Learned estimates of DFT results for possibly hypothetical materials (not calculations):

compound, method, unrelaxed work of adhesion [J/m2]
monolayer MoTe2 on TiS2, ML-r2SCAN+rVV10, 0.3
ML GaS on a Cu(110) electrode, ML-r2SCAN+rVV10, 0.8
ML Bi2Se3 on a TiC(100) electrode, ML-r2SCAN+rVV10, 0.4
ML SnS on an AuIn2(111) electrode, ML-r2SCAN+rVV10, 0.6
ML BiOI on an As(0001) electrode, ML-r2SCAN+rVV10, 0.2
ML PtSe2 on a Cd(10-10) electrode, ML-r2SCAN+rVV10, 0.5
ML BiOCl on a Ru(11-20) electrode, ML-r2SCAN+rVV10, 0.9
ML MoSi2N4 on a Td-MoTe2 electrode, ML-r2SCAN+rVV10, 0.3
ML ZrS3 on a graphite electrode, ML-r2SCAN+rVV10, 0.3
ML InSe on a Ti2CCl2 electrode, ML-r2SCAN+rVV10, 0.2
ML SnS2 on a Mg(0001) electrode, ML-r2SCAN+rVV10, 7.9
monolayer MoSSe (Se side down) on MoSi2(110), ML-r2SCAN+rVV10, 0.8